Task: estimate the ML-DFT (r2SCAN) result for Ag2GaAlO4 (P2/m).
Answer: bulk modulus K 166 GPa

Task: estimate the ML-DFT (r2SCAN) result for CaLaGe2Rh2 (I-4m2).
Answer: shear modulus of elasticity 33.0 GPa

Task: estimate the ML-DFT (r2SCAN) result for Pd₄AuSe₈ (F-43m, #216).
Answer: plasma frequency 2.54 eV

Task: estimate the ML-DFT (r2SCAN) result for Si₀.₄₇Al₀.₄₃Ti₀.₁O₁.₇₈₅ glass (remark: a learned potential made the glass).
Answer: per-atom formation energy -3.01 eV per atom

Task: estimate the ML-r²SCAN+rVV10 result for Pd(111) on BeO(10−10) (wurtzite structure) (remark: this method failed a lab check).
Answer: W_sep 0.88 J/m2

Q: What does ML-r²SCAN+rVV10 give for Mg-terminated MgB₂(0001) with a CuAu(101) overlayer (remark: this method failed a lab check)?
A: The W_sep is 2.79 J/m2.

Task: estimate the ML-hybrid DFT (HSE06) result for MgAs₂O₆ (P4₂/mnm, #136).
Answer: formation energy from the elements -1.55 eV per atom

Q: What does ML-PBEsol+U give for MgZnCo₄Sb₄O₁₆ (R3m, #160)?
A: The clamped-ion dielectric permittivity ε(∞) is 4.52.

Q: What does ML-HSE06 + SOC give for the interface of Si₀.₁₂₅Ge₀.₈₁₂₅Sn₀.₀₆₂₅ with InₓGa₁₋ₓP (x = 0.3125), coherently strained to (001)-oriented In₀.₅₆₂₅Ga₀.₄₃₇₅P (remark: this method failed a lab check)?
A: The conduction band offset Ec(In₀.₃₁₂₅Ga₀.₆₈₇₅P) − Ec(Si₀.₁₂₅Ge₀.₈₁₂₅Sn₀.₀₆₂₅) is 0.26 eV.

Task: estimate the ML-DFT (r2SCAN) result for the (001) facet of Pt₂VSb₃ (P2₁, #4).
Answer: E_vac − EF 4.72 eV

Q: What does ML-DFT (r2SCAN) give for Ba₂Te₂O₅ (Cmcm, #63)?
A: The predicted electronic band gap is 0.04 eV.

Q: What does ML-r²SCAN+rVV10 give for Ta₀.₇₂Si₀.₂₂Sr₀.₀₆O₂.₃ glass (remark: a learned potential made the glass)?
A: The energy of formation ΔEf is -3.04 eV per atom.

Task: estimate the ML-r²SCAN+rVV10 with HSE06 band edges result for SnNb₂O₆(100) covered by TaNi₃(001) (remark: this method failed a lab check).
Answer: n-SBH 0.69 eV

Q: What does ML-HSE06 + SOC give for the interface of InₓGa₁₋ₓAs (x = 0.125) with MgS, coherently strained to (001)-oriented In₀.₁₂₅Ga₀.₈₇₅As (remark: this method failed a lab check)?
A: The conduction band offset Ec(MgS) − Ec(In₀.₁₂₅Ga₀.₈₇₅As) is 0.78 eV.

Task: estimate the ML-DFT (r2SCAN) result for GdTa₂Ti₆Nb₈ (I-4m2, #119).
Answer: formation energy from the elements 0.07 eV per atom

Task: estimate the ML-DFT (r2SCAN) result for NbNi₄GeIrRh₂ (I-4m2, #119).
Answer: plasma frequency 3.30 eV

Q: What does ML-r²SCAN+rVV10 give for YZrCoNiSb2 (R3m)?
A: The shear modulus of elasticity is 76 GPa.

Task: estimate the ML-DFT (r2SCAN) result for the (110) facet of MgFe₈Al₇ (Pm-3m, #221).
Answer: E_vac − EF 4.39 eV

Task: estimate the ML-r²SCAN with HSE06's shift result for Zr₀.₃₈Hf₀.₃₇Al₀.₂₅O₁.₈₇₅ glass (remark: a learned potential made the glass; this method failed a lab check).
Answer: predicted Tauc bandgap Eg 5.32 eV

Task: estimate the ML-DFT (r2SCAN) result for Hf₀.₇₄Ti₀.₁₉Al₀.₀₇OxNy glass (N/(N+O) = 0.7) (remark: a learned potential made the glass).
Answer: static relative permittivity εr 26.6

Task: estimate the ML-r²SCAN+rVV10 result for Zn₆Cu₄Hg₃S₁₁ (P2/c, #13) (remark: without LO-TO splitting).
Answer: top zone-centre optical mode 362 cm⁻¹

Task: estimate the ML-r²SCAN+rVV10 result for bilayer VTiTe3 (remark: this method failed a lab check).
Answer: work of separation W_sep 0.335 J/m2

Task: estimate the ML-r²SCAN+rVV10 result for Fe₂NiSn₆Te₁₂Rh₆ (P2, #3).
Answer: predicted electronic band gap 0.00 eV

Q: What does an ML model of a dielectric-dependent hybrid + SOC give for the interface of SrₓCa₁₋ₓHfO₃ (x = 0.5) with AgNbO₃, coherently strained to (001)-oriented K₀.₅Ag₀.₅TaO₃ (remark: this method failed a lab check)?
A: The valence band offset Ev(Sr₀.₅Ca₀.₅HfO₃) − Ev(AgNbO₃) is -1.23 eV.

Task: estimate the ML-DFT (PBEsol) result for Ag6Al7O12 (C2221).
Answer: shear modulus of elasticity 54 GPa

Task: estimate the ML-r²SCAN with HSE06 band edges result for a vacancy on the N sublattice in Sc₇O₆N₃ (P-31m, #162) (under the most favorable growth conditions for the defect) (remark: further charges may be stable).
Answer: defect formation energy with EF halfway between the VBM and CBM -0.14 eV

Q: What does ML-r²SCAN+rVV10 give for amorphous Ga6Te85S9 (remark: a learned potential made the glass)?
A: The mass density is 5.48 g/cc.

Q: What does ML-hybrid DFT (HSE06) give for Ag3GaS4 (Pmn21)?
A: The predicted electronic band gap is 0.00 eV.

Task: estimate the ML model of a dielectric-dependent hybrid + SOC result for AgNbO3/LaGa0.25Sc0.75O3 on SrZr0.25Ti0.75O3(001) (remark: this method failed a lab check).
Answer: conduction band offset Ec(LaGa₀.₂₅Sc₀.₇₅O₃) − Ec(AgNbO₃) 3.37 eV

Task: estimate the ML-r²SCAN+rVV10 with HSE06 band edges result for cubic C(111) covered by Rh(100) (remark: this method failed a lab check).
Answer: n-SBH 4.37 eV

Q: What does ML-GW (G0W0 from r²SCAN) give for Sr₃IrO₆ (P2₁/c, #14)?
A: The predicted electronic band gap is 1.83 eV.

Task: estimate the ML-r²SCAN+rVV10 with HSE06 band edges result for the TiO₂(110) (P4₂/mnm)/Sr₃P₄(110) heterointerface.
Answer: valence band offset Ev(TiO₂) − Ev(Sr₃P₄) -2.71 eV